Estimated by a model fitted to DFT

| crystal | functional | remark | work of separation [J m⁻²] |
|---|---|---|---|
| orthorhombic K₂PtS₂(011) with an orthorhombic FeAs₂(001) overlayer | ML-predicted r2SCAN+rVV10 | - | 0.69 |
| hexagonal Tc(0001) with a hexagonal Ru(0001) overlayer | ML-predicted r2SCAN+rVV10 | - | 6.23 |
| trigonal GeO₂(101̄0) with an orthorhombic CdP₂(110) overlayer | ML-predicted r2SCAN+rVV10 | - | 1.6 |
| tetragonal Pb₂ZrTiO₆(110) [perovskite (100)] with a rhombohedral KHoS₂(101̄4) overlayer | ML-predicted r2SCAN+rVV10 | - | 1.49 |
| tetragonal RuO₂(100) with a hexagonal MgB₂(101̄1) overlayer | ML-predicted r2SCAN+rVV10 | - | 4.24 |
| AgMg(110) deposited on ZrO₂(101) (tetragonal zirconia structure) | ML-predicted r2SCAN+rVV10 | this method failed a lab check: a work of adhesion's change between two substrates | 0.96 |
| I-43d Cu15Si4(110) on Fm-3m Li2S(110) | ML-predicted r2SCAN+rVV10 | this method failed a lab check: work of separation | 1.08 |
| orthorhombic Cd₂GeAs₄(001) with a cubic Sr₃SnO(100) overlayer | ML-predicted r2SCAN+rVV10 | this method failed a lab check: work of separation | 1.16 |
| cubic Cr₃Si(110) with a hexagonal WC(101̄1) overlayer | ML-predicted r2SCAN+rVV10 | - | 5.21 |
| orthorhombic SrSn(001) with a cubic TaN(100) overlayer | ML-predicted r2SCAN+rVV10 | - | 1.19 |
| Al(001) deposited on HfO₂(1̄11) (baddeleyite structure) | ML-predicted r2SCAN+rVV10 | this method failed a lab check: a work of adhesion's change between two substrates | 1.19 |
| TiSi₂(010) [Cmcm] with an orthorhombic CoB(210) overlayer | ML-predicted r2SCAN+rVV10 | - | 3.97 |
| hexagonal Nb₂GaC(0001) with an orthorhombic Ni₂Si(101) overlayer | ML-predicted r2SCAN+rVV10 | - | 4.97 |
| R-3c Ni3C(01-12) on Pnma Co2Si(001) | ML-predicted r2SCAN+rVV10 | - | 4.24 |
| P4/mmm FePt(101) on C2/c Al2Ge2O7(110) | ML-predicted r2SCAN+rVV10 | this method failed a lab check: work of separation | 0.89 |
| orthorhombic Ba₂ZnSb₂(010) with an orthorhombic Sr₂GeSe₄(010) overlayer | ML-predicted r2SCAN+rVV10 | - | 0.59 |
| tetragonal LuVO₄(100) with a cubic Mo(110) overlayer | ML-predicted r2SCAN+rVV10 | this method failed a lab check: work of separation | 1.35 |
| Ni(111) deposited on NbC(110) (rock salt structure) | ML-predicted r2SCAN+rVV10 | this method has passed no lab check, and failed one on pairs that react | 4.41 |
| Fd-3m LaNi2(111) on C2/m NbSb2(001) | ML-predicted r2SCAN+rVV10 | - | 2.39 |
| cubic CdSe(110) with a tetragonal NbGa₃(112) overlayer | ML-predicted r2SCAN+rVV10 | this method failed a lab check: work of separation | 0.91 |
| rhombohedral NaInSe₂(101̄4) with a tetragonal AgAlS₂(101) overlayer | ML-predicted r2SCAN+rVV10 | - | 0.4 |
| tetragonal BaTiO₃(100) with a cubic YNiBi(100) overlayer | ML-predicted r2SCAN+rVV10 | - | 1.67 |
| orthorhombic HfSi₂(010) with a cubic LaTe(100) overlayer | ML-predicted r2SCAN+rVV10 | - | 1.91 |
| hexagonal Ru₇B₃(0001) with a trigonal Ni₂In₃(0001) overlayer | ML-predicted r2SCAN+rVV10 | - | 3.36 |
| Pm-3n V3Sb(110) on Fm-3m Co2MnGe(110) | ML-predicted r2SCAN+rVV10 | - | 5.12 |
| cubic SrHg(100) with a rhombohedral Pd₂₀Te₇(112̄0) overlayer | ML-predicted r2SCAN+rVV10 | - | 2.26 |
| cubic SrF₂(111) with a cubic Ta(110) overlayer | ML-predicted r2SCAN+rVV10 | this method failed a lab check: work of separation | 0.73 |
| tetragonal BPO₄(100) with a tetragonal In(101) overlayer | ML-predicted r2SCAN+rVV10 | this method failed a lab check: work of separation | 0.3 |
| P63/mmc Ru(10-10) on P42/mnm RuO2(101) | ML-predicted r2SCAN+rVV10 | - | 3.55 |
| orthorhombic YGe(001) with an orthorhombic YSi(001) overlayer | ML-predicted r2SCAN+rVV10 | - | 2.69 |
| monoclinic V₂O₅(001) with a rhombohedral RbDyS₂(0001) overlayer | ML-predicted r2SCAN+rVV10 | - | 0.53 |
| cubic ZrRu(110) with a tetragonal Nb₂₁S₈(110) overlayer | ML-predicted r2SCAN+rVV10 | - | 3.72 |